# Predictions of a model fitted to DFT for real and hypothetical materials (not calculations)

| crystal | space group | method | G [GPa] |
|---|---|---|---|
| Lu4Ni2WSe8O3 | I4_1/a, No. 88 | ML-r2SCAN | 32 |